Estimates, from a fitted model

ML-estimated unit-cell parameter c [Å]
Li₀.₁₃₈Mg₀.₇Al₀.₁₅B₂N₀.₀₁₂ (P6/mmm) is 5.42
BiF₀.₁₉LaO₀.₈₁Se₂ (P4/nmm) is 15.06
Cs₆H₂₄MnNa₂O₃₆S₆ (R-3m) is 13.34
B₄K₃O₁₂Y₃ (P6₃mc) is 13.12
Ce0.8La0.2Sc3B4O12 (R32) is 9.40
C₁₂Cr₃Cs₂O₁₈ (P6/mmm) is 8.57
Y₀.₉₆Tb₀.₀₄ (P6₃/mmc) is 8.16
ScTb₂ (P6₃/mmc) is 8.43
Fe9Ag9S16 (P-42m) is 8.32
Ge₆Se₈Yb (R-3) is 15.76
H₃₀O₂₄P₆Re₆Te (R-3) is 9.36
Sn0.9P0.1S2 (P-3m1) is 9.73
Bi₂Fe₆N (P-62m) is 5.30
B₃Co₇Tb₂ (P6/mmm) is 8.53
H3Na2IO (I41/a) is 11.22
EuMgSbO (P4/nmm) is 11.37